Estimated by a model fitted to DFT

P6/mmm LaZn5(10-10) on Fm-3m CdF2(111) was studied in surrogate r2SCAN+rVV10 (remark: this method failed a lab check: work of separation), where its work of interfacial separation equals 1.86 J/m².

Within surrogate r2SCAN+rVV10, MAX-phase V2GaC(0001) deposited on cementite-type Cr3C(010) is found to have a work of interfacial separation of 6.05 J/m².

Within surrogate r2SCAN+rVV10, orthorhombic SrNbO3(100) deposited on TiSi2(111) (Fddd) is found to have a work of interfacial separation of 2.02 J/m².

Within surrogate r2SCAN+rVV10, fcc Pd(111) deposited on hexagonal NiAs(10-11) is found to have a work of interfacial separation of 3.18 J/m².